Estimated by a model fitted to DFT

Ti₃Al (0001) [P6₃/mmc]/Ag₃Sn (001) [Pmmn] | surrogate r2SCAN+rVV10 | work of separation: 2.9 J/m²
NiB (110) [Cmcm]/Mg₂V₂O₇ (001) [P1̄] | surrogate r2SCAN+rVV10 (remark: this method failed a lab check: work of separation) | work of separation: 1.2 J/m²